ML estimates for known or invented materials (not simulated directly):

With ML-r²SCAN+rVV10, we obtain for amorphous germanium boron oxynitride (B/(Ge+B) = 0.34, N/(N+O) = 0.18) (remark: a learned potential made the glass) a Young's modulus of 54 GPa.
Calculations on a-Ti0.12Si0.75N0.13 (ρ = 2.785 g/cm³) with ML-r²SCAN+rVV10 (remark: a learned potential made the glass) yield a Young's modulus of 155 GPa.
Calculations on amorphous Zn56W25Ga14In5 oxide with ML-r²SCAN+rVV10 (remark: a learned potential made the glass) yield a Young's modulus of 67 GPa.
Calculations on amorphous W0.81Ni0.06Ge0.13 alloy with ML-DFT-r2SCAN (remark: a learned potential made the glass; the modulus is about 15% above a fully relaxed glass's) yield a Young's modulus of 202 GPa.
Calculations on a-Ge0.31As0.19Te0.5 with ML-r²SCAN+rVV10 (remark: a learned potential made the glass) yield a Young's modulus of 24.1 GPa.
With ML-r²SCAN+rVV10, we obtain for amorphous P57La24Ta19 oxide (remark: a learned potential made the glass) a Young's modulus of 58 GPa.
With ML-r²SCAN+rVV10, we obtain for amorphous silicon magnesium oxynitride (Mg/(Si+Mg) = 0.32, N/(N+O) = 0.3) (remark: a learned potential made the glass) a Young's modulus of 126 GPa.
Calculations on a-Zn0.43Te0.43S0.14 with ML-r²SCAN+rVV10 (remark: a learned potential made the glass) yield a Young's modulus of 35.3 GPa.
Calculations on amorphous Al83Ca11Na6 oxide with ML-r²SCAN+rVV10 (remark: a learned potential made the glass) yield a Young's modulus of 127 GPa.
With ML-r²SCAN+rVV10, we obtain for amorphous Si38La34Al28 oxide (remark: a learned potential made the glass) a Young's modulus of 83 GPa.
With ML-r²SCAN+rVV10, we obtain for a-Al0.73Si0.24B0.03O1.62 (remark: a learned potential made the glass) a Young's modulus of 126 GPa.
With ML-DFT-r2SCAN, we obtain for amorphous Mo0.7Fe0.18Al0.12 alloy (remark: a learned potential made the glass; the modulus is about 15% above a fully relaxed glass's) a Young's modulus of 161 GPa.
With ML-r²SCAN+rVV10, we obtain for a-Ta0.42C0.58 (ρ = 2.555 g/cm³) (remark: a learned potential made the glass) a Young's modulus of 287 GPa.
Calculations on a-Ge0.34Te0.12S0.54 with ML-r²SCAN+rVV10 (remark: a learned potential made the glass) yield a Young's modulus of 18.9 GPa.
With ML-r²SCAN+rVV10, we obtain for amorphous titanium phosphorus lanthanum oxynitride (P/(Ti+P+La) = 0.11, La/(Ti+P+La) = 0.04, N/(N+O) = 0.24) (remark: a learned potential made the glass) a Young's modulus of 134 GPa.
With ML-DFT-r2SCAN, we obtain for amorphous Ni0.6Zr0.14Hf0.11Si0.15 alloy (remark: a learned potential made the glass; the modulus is about 15% above a fully relaxed glass's) a Young's modulus of 127 GPa.
Calculations on a-Te0.49Al0.4Bi0.11O1.745 with ML-r²SCAN+rVV10 (remark: a learned potential made the glass) yield a Young's modulus of 61 GPa.
With ML-r²SCAN+rVV10, we obtain for a-Sn0.42Zn0.26Ge0.23W0.09O1.83 (remark: a learned potential made the glass) a Young's modulus of 95 GPa.
Calculations on a-Si0.64B0.27Nb0.09O1.91 with ML-r²SCAN+rVV10 (remark: a learned potential made the glass) yield a Young's modulus of 49.0 GPa.
Calculations on a-Hf0.06Sb0.75S0.19 with ML-r²SCAN+rVV10 (remark: a learned potential made the glass) yield a Young's modulus of 32.6 GPa.
Calculations on amorphous Co66B27Ta7 with ML-DFT-r2SCAN (remark: a learned potential made the glass; the modulus is about 15% above a fully relaxed glass's) yield a Young's modulus of 205 GPa.
With ML-r²SCAN+rVV10, we obtain for a-Zn0.53Ga0.28Sn0.19O1.33 (remark: a learned potential made the glass) a Young's modulus of 107 GPa.
With ML-r²SCAN+rVV10, we obtain for a-Sn0.17Ge0.74S0.09 (remark: a learned potential made the glass) a Young's modulus of 68 GPa.
With ML-r²SCAN+rVV10, we obtain for a-Si0.79B0.17Zr0.04O1.92 (remark: a learned potential made the glass) a Young's modulus of 56 GPa.
With ML-DFT-r2SCAN, we obtain for amorphous Fe62Co22Mo6Al10 (remark: a learned potential made the glass; the modulus is about 15% above a fully relaxed glass's) a Young's modulus of 151 GPa.
Calculations on a-Sn0.52Zn0.21In0.2Ga0.07O1.655 with ML-r²SCAN+rVV10 (remark: a learned potential made the glass) yield a Young's modulus of 119 GPa.
Calculations on amorphous Fe0.6Al0.24Zr0.12Ni0.04 alloy with ML-DFT-r2SCAN (remark: a learned potential made the glass; the modulus is about 15% above a fully relaxed glass's) yield a Young's modulus of 125 GPa.
Calculations on amorphous Te51Zr24Si18Zn7 oxide with ML-r²SCAN+rVV10 (remark: a learned potential made the glass) yield a Young's modulus of 58 GPa.
Calculations on a-Ga0.32Te0.64Se0.04 with ML-r²SCAN+rVV10 (remark: a learned potential made the glass) yield a Young's modulus of 25.5 GPa.
Calculations on amorphous Hf0.69Si0.31 alloy (ρ = 2.279 g/cm³) with ML-r²SCAN+rVV10 (remark: a learned potential made the glass) yield a Young's modulus of 142 GPa.
Calculations on amorphous Ta77Hf12Nb11 oxide with ML-r²SCAN+rVV10 (remark: a learned potential made the glass) yield a Young's modulus of 93 GPa.
Calculations on a-Hf0.49Te0.51 with ML-r²SCAN+rVV10 (remark: a learned potential made the glass) yield a Young's modulus of 61 GPa.